These calculated values have been blurred a little, so none is exact

formula  space group  case  functional  remark  result
GaP  -  Si-for-Ga substitution adjacent to a vacancy on the Ga sublattice  approximate DFT-HSE06  Si_Ga–v_Ga can rearrange into a lower defect  charge-state transition level (0/−1) referenced to the VBM 0.56 eV
Ta  Im-3m, cubic  diffusion of Ta-site W via Ta vacancies, bcc  approximate DFT-r2SCAN  -  migration barrier for 3D percolation 1.63 eV
monoclinic ZrO₂  -  Sc-for-Zr substitution adjacent to an Y-for-Zr substitution  approximate DFT-HSE06  -  association energy (Sc_Zr (q = -1) + Y_Zr (q = -1) → (Sc_Zr–Y_Zr) (q = -2), energy cost of separating the pair) -0.06 eV
C-type Y₂O₃  -  Hf-for-Y substitution adjacent to a vacancy on the O sublattice  approximate DFT-HSE06  -  charge-state transition level (+1/0) referenced to the VBM 4.49 eV
zinc-blende SiGe  F-43m, cubic  As-for-Si substitution adjacent to H at an interstitial site, ordered mixed crystal  approximate DFT-HSE06  As_Si–H_i can rearrange into a lower defect  association energy (As_Si (q = +1) + Hᵢ (q = +1) → (As_Si–Hᵢ) (q = +2), energy cost of separating the pair) -0.22 eV
diamond cubic Si  Fd-3m  Sn on Si's site next to Te on Si's site  approximate DFT-HSE06  -  association energy (Sn_Si (q = 0) + Te_Si (q = 0) → (Sn_Si–Te_Si) (q = 0), energy cost of separating the pair) 0.18 eV
ZnSe  -  diffusion of Zn-site Ni via Zn vacancies, q = -2, unpaired electrons: 2  approximate DFT-r2SCAN  -  migration barrier for 3D percolation 0.7 eV
zinc-blende ZnS  F-43m  Cl on S's site next to a vacancy of Zn  approximate DFT-HSE06  the host may rearrange around Cl_S–v_Zn(+1)  association energy (Cl_S (q = +1) + V_Zn (q = 0) → (Cl_S–V_Zn) (q = +1), energy cost of separating the pair) 1.12 eV
AlAs  -  Ta interstitial migration, q = 0, unpaired electrons: 1  approximate DFT-r2SCAN  The search reached its limit of time before it had tried every likely hop, so a lower path is likelier than usual; If the spin changes on the way, to 3 unpaired electrons, the barrier in r2SCAN could be as low as 2.01 eV  migration barrier for 3D percolation 2.73 eV
theta-Al₂O₃  C2/m, monoclinic  F-for-O substitution adjacent to a vacancy on the O sublattice  approximate DFT-HSE06  -  association energy (F_O (q = +1) + V_O (q = 0) → (F_O–V_O) (q = +1), energy cost of separating the pair) 0.02 eV
HfO₂  Pca2₁, orthorhombic  La-for-Hf substitution adjacent to a La-for-Hf substitution  approximate DFT-HSE06  the host may rearrange around La_Hf–La_Hf(+1)  charge-state transition level (+1/0) referenced to the VBM 0.62 eV
tetragonal rutile SnO₂  -  Ca-for-Sn substitution  approximate DFT-HSE06  -  charge-state transition level (+1/0) referenced to the VBM 0.84 eV
bixbyite In₂O₃  Ia-3, cubic  Zr-for-In substitution adjacent to a vacancy on the In sublattice  approximate DFT-HSE06  Zr_In–v_In(+2) can rearrange into a lower defect; the host may rearrange around Zr_In–v_In(+2); the host may rearrange around Zr_In–v_In(+1)  charge-state transition level (+2/+1) referenced to the VBM 0.27 eV
h-BN  -  Mg-for-B substitution adjacent to antisite N on the B sublattice  approximate DFT-HSE06  -  association energy (EF at midgap, energy cost of separating the pair) 0.97 eV
wurtzite GaN  P63mc  As on N's site next to interstitial H  approximate DFT-HSE06  -  association energy (As_N (q = 0) + Hᵢ (q = -1) → (As_N–Hᵢ) (q = -1), energy cost of separating the pair) 0.93 eV
Ag  -  diffusion of Ag-site Ta via Ag vacancies  approximate DFT-r2SCAN  The lowest form has the vacancy as far from the guest as the definition allows, so they may repel, and be kept together only by the definition  migration barrier for 3D percolation 1.03 eV
MoS2  P63/mmc  Ge migration by the interstitial mechanism, bulk 2H, charge 0  approximate DFT-r2SCAN  r2SCAN's barrier changed by -0.16 eV from the smaller supercell to the larger, so it may not be converged in the cell's size  ΔEm for migration in the (0 0 1) plane 0.41 eV
4H-SiC  P6₃mc, hexagonal  Mg-for-Si substitution adjacent to the C self-interstitial  approximate DFT-HSE06  Mg_Si–C_i(+2) can rearrange into a lower defect; Mg_Si–C_i can rearrange into a lower defect  association energy (EF at the VBM, energy cost of separating the pair) 2.03 eV
GaAs  F-43m  Mo migration by the interstitial mechanism, zinc-blende, charge 0  approximate DFT-HSE06  If the spin changes on the way, to 4 unpaired electrons, the barrier in r2SCAN could be as low as 1.26 eV; If the spin changes on the way, to 4 unpaired electrons, the barrier in HSE06 could be as low as 1.27 eV; If the spin changes on the way, to 2 unpaired electrons, the barrier in r2SCAN in the smaller cell could be as low as 1.69 eV  migration barrier for 3D percolation 2.21 eV
cubic BAs  F-43m, cubic  Si-for-As substitution adjacent to a vacancy on the As sublattice  approximate DFT-HSE06  Si_As–v_As(-1) can rearrange into a lower defect; Si_As–v_As(-2) can rearrange into a lower defect  charge-state transition level (−1/−2) referenced to the VBM 1.49 eV
Ge  -  substitutional N atom adjacent to O at an interstitial site  approximate DFT-HSE06  -  association energy (N_Ge (q = +1) + Oᵢ (q = 0) → (N_Ge–Oᵢ) (q = +1), energy cost of separating the pair) 1.03 eV
Ga2O3  C2/m  Si migration by the vacancy mechanism, β-phase, on Ga's site, paired with a vacancy of Ga, charge -2  approximate DFT-HSE06  r2SCAN's barrier changed by +0.40 eV from the smaller supercell to the larger, so it may not be converged in the cell's size  ΔEm for migration in the (1 0 0) plane 3.23 eV
rutile TiO2  P42/mnm  Al on Ti's site next to Ga on Ti's site  approximate DFT-HSE06  sensitive to the host's soft mode; the host may rearrange around Al_Ti–Ga_Ti(+1)  charge-state transition level (+1/0) referenced to the VBM 0.25 eV
MgO  -  N-for-O substitution adjacent to a N-for-O substitution  approximate DFT-HSE06  -  charge-state transition level (−1/−2) referenced to the VBM 3.5 eV